A fitted model's guesses for known or invented materials (not simulated directly)

compound; symmetry; method; estimated band gap Eg [eV]
MoCrAl; #38; ML-HSE06; 0.00
Li6LuH8; #225; ML-HSE06; 0.00
Sr2YF7; #194; ML-HSE06; 8.76
ScZr11N16; #12; ML-HSE06; 0.00
Mg2CdSeS2; P1; ML-HSE06; 3.35
BaFe6V4O20; #2; ML-HSE06; 3.35
Ag3InGeO5; Cm; ML-HSE06; 1.30
MgAl4GaSnN7; P63/m; ML-HSE06; 3.74
Ra2HBr2F; P4/nmm; ML-HSE06; 4.79
Cd3OSe2; #63; ML-HSE06; 0.86
ThPd7Se9Br16; #165; ML-HSE06; 1.31
Zr2N2Po; #15; ML-HSEsol; 1.05
Cs3H3P2O8; #194; ML-HSE06; 6.63
Ag2OsCl6; R-3; ML-HSE06; 1.27
Na2Sr2Sn2Te5; #164; ML-evGW0; 1.67
Cu2SnSiTeS3; #7; ML-HSE06; 1.81
MnNi6Mo6O18; #65; ML-HSE06; 1.69
Pd5Ga2O8; #12; ML-HSE06; 1.18
AgAuIBr; #9; ML-HSEsol; 2.96
MnMoO4 (manganese molybdate); #13; ML-HSE06; 2.42
Al2Sc2O7; Fd-3m; ML-HSE06; 1.60
Zn15PdO8Te8; #1; ML-HSE06; 0.45
BaZrTeO6; #149; ML-DD-r2SCANH with spin-orbit coupling; 5.98
Zr5Al13Ge2; I-4; ML-HSE06; 0.00